Estimates from a network trained on simulations for possibly hypothetical materials (not calculations).

TlNa2IF2 (P21/m); ML-r2SCAN+SOC; bandgap (r2SCAN, SOC included): 3.44 eV
Ga3H12N2Rb (#115); ML-r2SCAN+SOC; bandgap (r2SCAN, SOC included): 4.08 eV
Ag2Br6Zr (#148); ML-r2SCAN+SOC; bandgap (r2SCAN, SOC included): 2.20 eV
sodium nitrate (NaNO3) (#161); ML-r2SCAN+SOC; bandgap (r2SCAN, SOC included): 3.81 eV
NPSr2Zn (#36); ML-r2SCAN+SOC; bandgap (r2SCAN, SOC included): 0.89 eV
Ag3O19Ta7 (#176); ML-r2SCAN+SOC; bandgap (r2SCAN, SOC included): 2.43 eV
Au3Rb3Sb2 (#166); ML-r2SCAN+SOC; bandgap (r2SCAN, SOC included): 1.28 eV
B26IrN27 (#8); ML-r2SCAN+SOC; bandgap (r2SCAN, SOC included): 1.31 eV
Cs3KO6Se2 (#164); ML-r2SCAN+SOC; bandgap (r2SCAN, SOC included): 4.55 eV
AlBa2HO3 (#1); ML-r2SCAN+SOC; bandgap (r2SCAN, SOC included): 4.33 eV
Al7Si7As11 (P-43m); ML-r2SCAN+SOC; bandgap (r2SCAN, SOC included): 0.84 eV
Tm2Ag2O2F7 (P21/c); ML-r2SCAN+SOC (remark: 4f levels left out); bandgap (r2SCAN, SOC included): 0.56 eV
Sr3ZnAg2Ge2Se8 (C2/c); ML-r2SCAN+SOC; bandgap (r2SCAN, SOC included): 1.34 eV
AlZn2In2AsS5 (P3); ML-r2SCAN+SOC; bandgap (r2SCAN, SOC included): 1.63 eV
C14H15Cl3Se3 (#5); ML-r2SCAN+SOC; bandgap (r2SCAN, SOC included): 2.42 eV
RuSi31 (#8); ML-r2SCAN+SOC; bandgap (r2SCAN, SOC included): 0.55 eV
Ca2H6RbTc (#225); ML-r2SCAN+SOC; bandgap (r2SCAN, SOC included): 1.99 eV
BaSrZnF6 (P-31c); ML-r2SCAN+SOC; bandgap (r2SCAN, SOC included): 5.80 eV
C11H10AgN3O3 (#12); ML-r2SCAN+SOC; bandgap (r2SCAN, SOC included): 2.28 eV
CsK7Cd4Pb4Cl24 (R3); ML-r2SCAN+SOC; bandgap (r2SCAN, SOC included): 3.02 eV
Ag2K2S4Th (#12); ML-r2SCAN+SOC; bandgap (r2SCAN, SOC included): 1.84 eV
Cs2InO4Sc (#2); ML-r2SCAN+SOC; bandgap (r2SCAN, SOC included): 3.40 eV
Ca3H4Br4Na2Se7 (C2/c); ML-r2SCAN+SOC; bandgap (r2SCAN, SOC included): 2.03 eV
KLiCeS3 (P21/m); ML-r2SCAN+SOC; bandgap (r2SCAN, SOC included): 1.18 eV
Ba2MgSe3 (#152); ML-r2SCAN+SOC; bandgap (r2SCAN, SOC included): 2.59 eV
KCuZnTe2 (I-4m2); ML-r2SCAN+SOC; bandgap (r2SCAN, SOC included): 1.06 eV
CsLi11S16Sb3Ta (#2); ML-r2SCAN+SOC; bandgap (r2SCAN, SOC included): 2.23 eV
C8H14O12Sr2 (#14); ML-r2SCAN+SOC; bandgap (r2SCAN, SOC included): 5.34 eV
hafnium oxysulfide (HfOS) (#1); ML-r2SCAN+SOC; bandgap (r2SCAN, SOC included): 2.92 eV
CsRb3Ag2Bi2 (Pm); ML-r2SCAN+SOC; bandgap (r2SCAN, SOC included): 1.04 eV
As4CaMg3O2Sr4 (#59); ML-r2SCAN+SOC; bandgap (r2SCAN, SOC included): 1.36 eV
BiKO7P2 (#14); ML-r2SCAN+SOC; bandgap (r2SCAN, SOC included): 4.09 eV